| Formula | Symmetry | System | Method | Ionization potential [eV] |
|---|---|---|---|---|
| monoclinic Al2Ge2O7 | C2/m, No. 12 | (111) surface plane, from the bulk band edges | ML-HSE | 8.69 |